Calculated results with some random noise added

C in place of one O atom paired with a vacancy on the O site in HfZrO4 (Pc) (an ordered alloy) was studied in approximate HSE06, where its neutral binding energy equals 2.79 eV.

Sc on the Mg sublattice directly beside N at a site normally held by O in rock-salt MgO was studied in approximate HSE06, where its binding energy associated with N_O(0) + Sc_Mg(+1) → N_O–Sc_Mg(+1) equals 0.14 eV.

Ge substituting for La as a nearest neighbour of N at a site normally held by O in hexagonal La2O3 was studied in approximate HSE06 (remark: the host may rearrange around N_O(+2)), where its energy gain upon Ge_La(+1) + N_O(+2) → Ge_La–N_O(+3) equals 0.8 eV.

Within approximate HSE06, a complex of Fe on the Ga sublattice and Al occupying one Ga site at nearest-neighbour separation in β-Ga2O3 (C2/m) is found to have a binding energy (positive if they attract) (Fermi level at the host's own trapped hole's level) of 0.32 eV.

Within approximate HSE06, a complex of substitutional Sb on the Si sublattice and interstitial C in silicon is found to have a complex binding energy for total charge +2 of 0.66 eV.

Within approximate HSE06, Ge substituting for Si next to the Ge-on-Si substitution in 4H-SiC is found to have a binding energy (positive if they attract) (Ge_Si(0) + Ge_Si(0) → Ge_Si–Ge_Si(0)) of -0.07 eV.

Within approximate HSE06, a complex of a C_Al substitution and a La_Al substitution in alpha-Al2O3 (R-3c) (remark: C_Al–La_Al(-3) has rearranged away from the named sites; the host may rearrange around C_Al(-3)) is found to have a fixed-charge binding energy (q = -3) of 0.71 eV.

Within approximate HSE06, N on O's site next to interstitial F in bixbyite In2O3 (remark: N_O–F_i(0) can rearrange into a lower defect; the host may rearrange around N_O–F_i(0); N_O–F_i can rearrange into a lower defect; F_i can rearrange into a lower defect) is found to have a binding energy associated with N_O(+1) + F_i(-1) → N_O–F_i(0) of 0.68 eV.

Within approximate HSE06, N at a site normally held by O directly beside a single H interstitial in wurtzite ZnO (P63mc) is found to have a binding energy (attraction positive) for N_O(-1) + H_i(+1) → N_O–H_i(0) of 1.39 eV.

Within approximate HSE06, a nearest-neighbor pair of scandium in place of one gallium atom and lithium in place of one gallium atom in wurtzite GaN is found to have a binding energy (positive if they attract) (between neutral defects) of 0.13 eV.

Within approximate HSE06, N on the O site beside a F_O substitution in bixbyite Sc2O3 is found to have a reaction energy gain for F_O(+1) + N_O(0) → F_O–N_O(+1) of -0.2 eV.

Mg substituting for Hf next to a vacancy on the O site in monoclinic HfO2 was studied in approximate HSE06, where its reaction energy gain for Mg_Hf(-2) + v_O(+2) → Mg_Hf–v_O(0) equals 2.17 eV.

Within approximate HSE06, a Ga_Si substitution paired with a Li_i interstitial in α-quartz SiO2 (P3221) (remark: Ga_Si–Li_i(-2) can rearrange into a lower defect; the host may rearrange around Ga_Si–Li_i(-2); some electrons of Ga_Si–Li_i(-2) may be the host's own; Ga_Si–Li_i can rearrange into a lower defect; the host may rearrange around Li_i(-1)) is found to have a complex binding energy with E_F at the conduction band's bottom of -0.09 eV.

Al on C's site next to Be on C's site in cubic diamond (C) was studied in approximate HSE06, where its binding energy of the complex formed via Al_C(-1) + Be_C(0) → Al_C–Be_C(-1) equals 4.67 eV.

Within approximate HSE06, the Ga vacancy immediately neighbouring one S atom in place of a host P atom in zinc-blende GaP (F-43m) (remark: v_Ga can rearrange into a lower defect) is found to have a binding energy (positive if they attract) (S_P(+1) + v_Ga(-2) → S_P–v_Ga(-1)) of 1.42 eV.

Within approximate HSE06, chlorine replacing a sulfur atom next to nitrogen in place of one sulfur atom in 2H-WS2 (P63/mmc) is found to have a binding energy (positive if they attract) (Fermi level at mid-gap) of 1.09 eV.

Substitutional Be on the Al site directly beside the Zn_Al substitutional defect in wurtzite AlN was studied in approximate HSE06, where its energy gain upon Be_Al(0) + Zn_Al(0) → Be_Al–Zn_Al(0) equals 0.65 eV.

Within approximate HSE06, Al on Si's site next to F on O's site in orthorhombic Si2N2O is found to have a defect-pair binding energy for Al_Si(-1) + F_O(-1) → Al_Si–F_O(-2) of -0.43 eV.

Within approximate HSE06, the 1NN complex of Ti substituting for Mo with the S vacancy in molybdenite (MoS2) (P63/mmc) is found to have a pair binding energy (Ti_Mo(-1) + v_S(0) → Ti_Mo–v_S(-1)) of 0.42 eV.

Within approximate HSE06, the Cl_Te-P_Te pair in zinc-blende ZnTe (remark: the host may rearrange around Cl_Te–P_Te(-2); the host may rearrange around Cl_Te(-1)) is found to have a binding energy of the -2 complex of 0 eV.

The first-neighbour pair formed by the V_Si defect and P at a site normally held by Si in β-Si3N4 was studied in approximate HSE06 (remark: the host may rearrange around P_Si–v_Si(+1); P_Si–v_Si can rearrange into a lower defect; v_Si can rearrange into a lower defect), where its binding energy (positive if they attract) (P_Si(+1) + v_Si(0) → P_Si–v_Si(+1)) equals 0.48 eV.

Within approximate HSE06, a Mg atom occupying a Ti site paired with a missing O atom in rutile TiO2 (P42/mnm) (remark: sensitive to the host's soft mode) is found to have a binding energy of the 0 complex of 0.3 eV.

Within approximate HSE06, Al at a site normally held by Si paired with Ti at a site normally held by Hf at nearest-neighbour distance in HfSiO4 (I41/amd) is found to have a charge-neutral pair binding energy of -0.27 eV.

Within approximate HSE06, a B vacancy beside C replacing a N atom in BN (F-43m) (remark: C_N–v_B can rearrange into a lower defect) is found to have a binding energy (positive if they attract) (C_N(0) + v_B(0) → C_N–v_B(0)) of 1.95 eV.

Ta on Zr's site next to interstitial O in monoclinic ZrO2 (P21/c) was studied in approximate HSE06, where its binding energy associated with Ta_Zr(+1) + O_i(-2) → Ta_Zr–O_i(-1) equals 0.47 eV.

Within approximate HSE06, a nearest-neighbor pair of N at an O site and a Ga atom occupying a Ge site in rutile GeO2 (remark: Ga_Ge–N_O(+3) has rearranged away from the named sites; the host may rearrange around N_O(+4)) is found to have a binding energy of the +3 complex of 3 eV.

Within approximate HSE06, a single Zr vacancy directly beside a single O vacancy in zircon, ZrSiO4 is found to have a binding energy of the complex formed via v_O(+2) + v_Zr(-2) → v_O–v_Zr(0) of 2.67 eV.

Within approximate HSE06, O on P's site next to a vacancy of In in zinc-blende InP (F-43m) (remark: O_P–v_In can rearrange into a lower defect; v_In can rearrange into a lower defect) is found to have a fixed-charge binding energy for O_P(+1) + v_In(-2) → O_P–v_In(-1) of 2.1 eV.

Si on Ga's site next to a vacancy of As in CuAu-I ordered InGaAs2 (P-4m2) (an ordered alloy) was studied in approximate HSE06, where its defect-pair binding energy for Si_Ga(+1) + v_As(+1) + e⁻ → Si_Ga–v_As(+1) equals -0.37 eV.

Within approximate HSE06, the first-neighbour pair formed by O substituting for As and the Al monovacancy in cubic AlAs (remark: v_Al can rearrange into a lower defect) is found to have a fixed-charge binding energy for O_As(+1) + v_Al(0) → O_As–v_Al(+1) of 1.15 eV.

A nearest-neighbor pair of a N_O substitution and a Mg_Zn substitution in crystalline InGaZnO4, with Ga and Zn ordered in rows was studied in approximate HSE06, where its binding energy (positive if they attract) (Fermi level at mid-gap) equals -0.25 eV.

Within approximate HSE06, carbon in place of one germanium atom beside an As_Ge substitution in germanium is found to have a binding energy (positive if they attract) (As_Ge(+1) + C_Ge(0) + e⁻ → As_Ge–C_Ge(0)) of 0.4 eV.